Estimated by a model fitted to DFT

cubic Yb(111)/orthorhombic PtSi(011) by ML-estimated r2SCAN+rVV10 -> ideal work of separation 2.88 J m⁻²
hexagonal NiSb(0001)/trigonal Ni2In3(0001) by ML-estimated r2SCAN+rVV10 -> ideal work of separation 2.96 J m⁻²
TaN(11-20) [P-6m2]/tetragonal Pd4Se(100) by ML-estimated r2SCAN+rVV10 -> ideal work of separation 4.05 J m⁻²
hexagonal Dy(0001)/fluorite-type PtIn2(110) by ML-estimated r2SCAN+rVV10 -> ideal work of separation 2.65 J m⁻²
rhombohedral SrZrN2(10-14)/trigonal La2O2S(0001) by ML-estimated r2SCAN+rVV10 -> ideal work of separation 1.04 J m⁻²
Im-3m V(110) on P3121 GeO2(10-11) by ML-estimated r2SCAN+rVV10 (remark: this method failed a lab check: work of separation) -> ideal work of separation 3.5 J m⁻²
cubic V3Ge(100)/cubic Mo3Si(100) by ML-estimated r2SCAN+rVV10 -> ideal work of separation 4.98 J m⁻²
Sn(100)/N-terminated Ti3AlN(001) (antiperovskite type) stack by ML-estimated r2SCAN+rVV10 (remark: this method has passed no lab check, and failed one on pairs that react) -> ideal work of separation 2.01 J m⁻²
face-centered cubic Th(111)/tetragonal CdAs2(100) by ML-estimated r2SCAN+rVV10 (remark: this method failed a lab check: work of separation) -> ideal work of separation 1.92 J m⁻²
α-CaF2(111)/rhombohedral La4Ti3O12(0001) by ML-estimated r2SCAN+rVV10 -> ideal work of separation 0.61 J m⁻²
CsCl-type ErMg(100)/tetragonal NbRu(101) by ML-estimated r2SCAN+rVV10 -> ideal work of separation 3.22 J m⁻²
CuAu-type NbIr(101)/tetragonal Cu2ZnGeSe4(101) by ML-estimated r2SCAN+rVV10 (remark: this method failed a lab check: work of separation) -> ideal work of separation 2.37 J m⁻²